# Neural-network predictions for possibly hypothetical materials

formula; symmetry; theory; conduction-band effective mass [m₀]
triclinic MnLa3SiBO10; #2; ML-r2SCAN; 7